ML-r2SCAN predicts that Sm2Tl3FeMo4S2O24 (P4/nnc) has a polaron effective mass mp* (holes) of 9.2 m_0.

ML-r2SCAN predicts that PtZr7O16 (P-1) has a polaron effective mass mp* (holes) of 10.2 m_0.

ML-r2SCAN predicts that Zn3GaAlS6 (Cm) has a polaron effective mass mp* (holes) of 1.75 m_0.

ML-r2SCAN predicts that TiSeO5 (C2/c) has a polaron effective mass mp* (holes) of 8.5 m_0.

ML-r2SCAN predicts that RaCdO2 (Pnma) has a polaron effective mass mp* (holes) of 4.8 m_0.

ML-r²SCAN+rVV10 and r²SCAN gives Rb2Ba3Cu2Sb2S10 (C2/m) a polaron effective mass mp* (holes) of 5.6 m_0.

ML-r²SCAN+rVV10 and r²SCAN gives Ba4Sr8Ca3Te15 (P1) a polaron effective mass mp* (holes) of 0.80 m_0.

ML-r2SCAN predicts that Ba(IO3)2 (P21) has a polaron effective mass mp* (holes) of 11.8 m_0.